ZnMnFe₄O₈ (F4̄3m) by ML-r²SCAN+U and HSE06 -> largest longitudinal e 0.09 C/m²
Pr₂Ni₈P (Amm2) by ML-DFT (r2SCAN) -> hydrostatic bulk modulus 146 GPa
TcSi₂₄O₄₇ (P1) by ML-DFT (r2SCAN) -> electron density of states mass 15.2 m_e
Ti₂Mn₅Pt (I4/mmm) by ML-DFT (r2SCAN) -> elastic constant (C66) 79.9 GPa